Output of a DFT surrogate (not calculations)

## Y3Si5 on a 4H-SiC(0001) substrate
ML-r2SCAN with HSE06 band edges results
remark: this method failed a lab check
barrier height ΦBn: 1.1 eV

## InZrTaO6 (P-31c)
ML-r2SCAN results
rigidity modulus: 79 GPa